{"formula": "Fe2PaPO8", "sg": "I-4m2", "xc": "ML-r²SCAN+U", "electron effective mass along the c axis [m0]": 18.1}
{"formula": "Ca2Mn4MoP4O20", "sg": "P-1", "xc": "ML-r²SCAN+U", "electron effective mass along the c axis [m0]": 3.6}
{"formula": "KMnMoO4F", "sg": "C2/c", "xc": "ML-r2SCAN", "electron effective mass along the c axis [m0]": 5.6}
{"formula": "K3AgNp2O9", "sg": "P-3m1", "xc": "ML-r2SCAN", "electron effective mass along the c axis [m0]": 22.9}
{"formula": "Li2Ni3H18SeBr12", "sg": "Cmm2", "xc": "ML-r²SCAN+rVV10", "electron effective mass along the c axis [m0]": 9.6}
{"formula": "YCl2F", "sg": "P6_3/mmc", "xc": "ML-r²SCAN+rVV10", "electron effective mass along the c axis [m0]": 2.36}
{"formula": "Na2CsCl3", "sg": "Pmc2_1", "xc": "ML-r²SCAN+rVV10", "electron effective mass along the c axis [m0]": 0.42}
{"formula": "LiTlSe2", "sg": "I-42d", "xc": "ML-r²SCAN+rVV10", "electron effective mass along the c axis [m0]": 0.218}
{"formula": "Li2Sc3AgF12", "sg": "Cmmm", "xc": "ML-r2SCAN", "electron effective mass along the c axis [m0]": 1.90}
{"formula": "CsRbSeBr4", "sg": "Pmmm", "xc": "ML-r²SCAN+rVV10", "electron effective mass along the c axis [m0]": 4.6}
{"formula": "Fr2CaAt2Cl2", "sg": "I4/mmm", "xc": "ML-r²SCAN+rVV10", "electron effective mass along the c axis [m0]": 0.32}
{"formula": "K7O2AtCl2", "sg": "I4/mmm", "xc": "ML-r²SCAN+rVV10", "electron effective mass along the c axis [m0]": 0.46}
{"formula": "K11Cd2Sb5", "sg": "P2_1/m", "xc": "ML-r²SCAN+rVV10", "electron effective mass along the c axis [m0]": 0.234}
{"formula": "KPb", "sg": "I4_1/acd", "xc": "ML-r2SCAN", "electron effective mass along the c axis [m0]": 0.51}
{"formula": "Sc3CoRh4O12", "sg": "Pnma", "xc": "ML-r2SCAN", "electron effective mass along the c axis [m0]": 3.6}
{"formula": "Li2Se2", "sg": "P63/mmc", "xc": "ML-r2SCAN", "electron effective mass along the c axis [m0]": 0.198}